{"compound": "interface of β-(AlxGa1−x)2O3 (x = 0.375) with β-Al1.25In0.25Ga0.5O3, (−201) orientation, at the in-plane lattice constant of β-Al0.25In0.25Ga1.5O3", "method": "an ML model of a dielectric-dependent hybrid + spin-orbit coupling", "remark": "this method failed a lab check", "ΔE_v (β-Al0.75Ga1.25O3 relative to β-Al1.25In0.25Ga0.5O3) [eV]": 0.06}
{"compound": "K2CaTa2O7", "space_group": "I4/mmm", "method": "ML-r2SCAN", "effective mass (holes) [m_e]": 3.6}
{"compound": "interface between Hf(0001) and SnO2-terminated BaSnO3(001)", "method": "ML-r2SCAN+rVV10", "remark": "this method failed a lab check", "interfacial cleavage energy [J m-2]": 3.90}
{"compound": "Pd2B on top of F-terminated diamond(111)", "method": "ML-r2SCAN", "interfacial energy σ [J m-2]": -4.25}
{"compound": "interface of In0.625Al0.375As0.25P0.75 with Hg0.6875Mg0.3125S0.6875Se0.3125, (001) orientation, at the in-plane lattice constant of InP", "method": "ML-HSE06 + spin-orbit coupling", "remark": "this method failed a lab check", "ΔE_v (In0.625Al0.375As0.25P0.75 relative to Hg0.6875Mg0.3125S0.6875Se0.3125) [eV]": 0.38}
{"compound": "amorphous lead lanthanum oxide (Pb0.59La0.41O1.205)", "method": "ML-r2SCAN+rVV10", "remark": "a learned potential made the glass", "modulus of elasticity [GPa]": 41.2}
{"compound": "AuIn2(111)/ZrS3 monolayer", "method": "ML-r2SCAN+rVV10 with HSE06 band edges", "remark": "this method failed a lab check", "n-type barrier height [eV]": 0.10}
{"compound": "Te", "space_group": "P3121", "system": "interstitial H", "method": "an ML model of the study of a defect (r2SCAN+rVV10, against HSE06's band edges)", "remark": "further charges may be stable", "E_form (mid-gap Fermi level, growth conditions favoring the defect) [eV]": 1.69}
{"compound": "interface of Hg0.375Cd0.0625Mg0.5625S with InxGa1−xP (x = 0.6875), (001) orientation, at the in-plane lattice constant of In0.375Ga0.625As", "method": "ML-HSE06 + spin-orbit coupling", "remark": "this method failed a lab check", "ΔE_c (In0.6875Ga0.3125P relative to Hg0.375Cd0.0625Mg0.5625S) [eV]": 0.25}
{"compound": "SmAu3Al7 (01-15) surface", "space_group": "R-3c", "method": "ML-r2SCAN", "specific surface energy [J m-2]": 1.41}
{"compound": "MgZnO2", "space_group": "Pmc21", "system": "Li on Zn's site", "method": "ML-HSE06", "remark": "further charges may be stable", "transition level ε(1+/0) measured from the VBM [eV]": 0.21}
{"compound": "CrO3", "space_group": "P2_1/m", "method": "ML-r2SCAN+rVV10", "effective mass (holes) [m_e]": 3.4}
{"compound": "InAlN2", "space_group": "I-42d", "system": "Ce on In's site", "method": "ML-r2SCAN with HSE06 band edges", "remark": "further charges may be stable", "transition level ε(1+/0) measured from the VBM [eV]": 1.98}
{"compound": "Fd-3m ZrMo2(100) on P-31m BaSb2O6(10-12)", "method": "ML-r2SCAN+rVV10 with HSE06 band edges", "remark": "this method failed a lab check", "n-type barrier height [eV]": 0.29}
{"compound": "β-Al0.5Ga1.5O3/β-AlIn0.5Ga0.5O3 on β-In0.5Ga1.5O3(−201)", "method": "an ML model of a dielectric-dependent hybrid + spin-orbit coupling", "remark": "this method failed a lab check", "ΔE_v (β-Al0.5Ga1.5O3 relative to β-AlIn0.5Ga0.5O3) [eV]": -0.03}
{"compound": "PbTa2S7", "space_group": "P21/m", "system": "(10-1) surface", "method": "ML-r2SCAN+rVV10", "specific surface energy [J m-2]": 0.25}